# Values estimated by a neural network for known or invented materials

[an ML model of a dielectric-dependent hybrid+SOC] KSbO3/PbTiO3 on SrTiO3(001) (remark: this method failed a lab check): valence band offset of the first layer with respect to the second layer = -1.6 eV
[ML-DFT-HSE06] (011)-oriented Ag₂SnO₈P₂ surface in P2₁/c, from the bulk band edges: ionization potential = 7.8 eV
[ML-r2SCAN+U] CeLiO₂ in P2₁/c: CBM effective mass = 4 m_e
[ML-r2SCAN+rVV10] TiSrBaSe₄ in P2₁/m: mh* = 0.9 m_e
[ML-DFT-r2SCAN] AlSeF in P6̄m2: ε∞ (r2SCAN) = 4.3
[ML-RPBE] (100)-oriented Cu₃LuO₃ surface in Im3̄: Ead of H using RPBE = 0.1 eV
[ML-DFT-r2SCAN] (0001)-oriented TiZr₅Sr₂₄O₃₆ surface in P3̄: ionization potential = 3.8 eV
[an ML model of a dielectric-dependent hybrid+SOC] interface of Bi₀.₅Y₀.₅ScO₃ with lanthanum scandate on PbZr₀.₅Ti₀.₅O₃(001) (remark: this method failed a lab check): conduction band offset of the second layer with respect to the first layer = 1.2 eV
[ML-DFT-r2SCAN] IrLaCaO₆ in P3̄1c: free-carrier plasma frequency = 1.0 eV
[ML-DFT-HSE06] SrSiAs₂ in I4̄2d, arsenic vacancy (V_{As}) (remark: further charges may be stable): E(+1/0) - E_VBM = 0.5 eV
[ML-DFT-HSE06] Al₂O₃-La₂O₃-Y₂O₃ glass (molar ratio 93:6:1) (remark: a learned potential made the glass): predicted bandgap energy with band tails included = 5.3 eV
[ML-DFT-r2SCAN] LaN₄ in I4₁/amd: resistivity ρ at 300 K = 33 μΩ cm
[an ML model of a learned potential] amorphous Si83Ta14Ti3 oxide: mass density = 2.9 g/cm^3
[ML-r2SCAN+rVV10] (0001)-oriented TbBrF₂ surface in R3̄m (remark: 4f levels left out): ionization potential = 8.1 eV
[ML-DFT-HSE06] CdCu₂SiSeS₃ in Cm, gallium incorporated on the cadmium sublattice (Ga_{Cd}) (remark: further charges may be stable): E(+1/0) - E_VBM = 1.7 eV
[ML-DFT-r2SCAN] Ir2InGa in P4/mmm: free-carrier plasma frequency = 5.9 eV
[ML-DFT-r2SCAN] Mo₃Re/a-Al₂O₃ interface (remark: a learned potential made the glass): unrelaxed work of separation = 2.4 J m-2
[ML-r2SCAN+rVV10] C₆H₂O₂N₂Cl₂ in P1̄: formation energy = -0.1 eV/atom
[ML-DFT-r2SCAN] Pt₂CaAsP in Pmmn: free-carrier plasma frequency = 4.0 eV
[ML-DFT-r2SCAN] (100)-oriented CaKH₃ surface in Pnma: surface energy σ = 0.5 J m-2
[ML-DFT-r2SCAN] HfMn₂O₇ in Pmmn: mh* = 4 m_e
[ML-r2SCAN+rVV10] Rb₂PoBr₆ in P2₁/c: predicted bandgap = 2.9 eV
[ML-r2SCAN+rVV10] (201̄)-oriented LiGeSeS surface in C2/m: surface energy σ = 0.3 J m-2
[ML-DFT-r2SCAN] AlNiGd₃O₇ in P4̄ (remark: without LO-TO splitting): top zone-centre optical mode = 771 cm⁻¹